ML estimates.

When monoclinic Y$_2$Sb in C2/m, No. 12 is calculated with ML-DFT-r2SCAN, the shear modulus is 35.4 GPa. When trigonal Na$_2$ZrH$_{24}$C$_{17}$O$_9$ in P$\bar{3}$, No. 147 is calculated with ML-r²SCAN+rVV10, the shear modulus is 7.9 GPa. When monoclinic Li$_2$MnP$_2$O$_7$ in P2$_1$/c, No. 14 is calculated with ML-r²SCAN+U, the shear modulus is 37.9 GPa. When triclinic C$_{18}$H$_{18}$N$_2$O$_6$ in P$\bar{1}$, No. 2 is calculated with ML-r²SCAN+rVV10, the shear modulus is 6.3 GPa. When orthorhombic KSc$_7$Ir$_4$Pt$_4$Al$_3$Sb$_2$ in Pmmm, No. 47 is calculated with ML-DFT-r2SCAN, the shear modulus is 40.1 GPa. We ran ML-DFT-PBEsol on tetragonal Ba$_5$GaNi$_2$Ge$_5$ in P$\bar{4}$m2, No. 115 and found that its shear modulus is 18.4 GPa. We ran ML-DFT-PBEsol on rhombohedral Pb$_6$ZrO$_{12}$ in R$\bar{3}$, No. 148 and found that its shear modulus is 37.0 GPa. We ran ML-DFT-r2SCAN on orthorhombic Sc$_2$PdZn in Ibam, No. 72 and found that its shear modulus is 38.8 GPa. We ran ML-DFT-r2SCAN on orthorhombic N$_2$S$_3$O$_5$ in Fmmm, No. 69 and found that its shear modulus is 6.2 GPa. When tetragonal CaNd$_2$Te$_4$ in I$\bar{4}$2d, No. 122 is calculated with ML-r²SCAN+rVV10, the shear modulus is 26.2 GPa. When hexagonal LiAgF$_6$·3H$_2$O in P6$_3$mc, No. 186 is calculated with ML-r²SCAN+rVV10, the shear modulus is 12.1 GPa. When orthorhombic Pd$_3$La$_3$Sn$_2$ in Pmmm, No. 47 is calculated with ML-DFT-r2SCAN, the shear modulus is 22.9 GPa. We ran ML-r²SCAN+rVV10 on tetragonal Y$_2$CuSb$_4$ in P$\bar{4}$m2, No. 115 and found that its shear modulus is 36.0 GPa. When rhombohedral Nb$_3$Co$_2$ in R$\bar{3}$, No. 148 is calculated with ML-r²SCAN+rVV10, the shear modulus is 67 GPa. We ran ML-r²SCAN+rVV10 on Mg12Zn3RhTe16 in I-43m and found that its shear modulus is 13.5 GPa. When Li2NbVS4 in P-6m2 is calculated with ML-DFT-r2SCAN, the shear modulus is 53 GPa.